# Properties predicted by machine learning (not calculations)

Calculations on Bi₂SrSe₄ (R3̄m) with ML-HSE06 hybrid DFT yield a static permittivity of 35.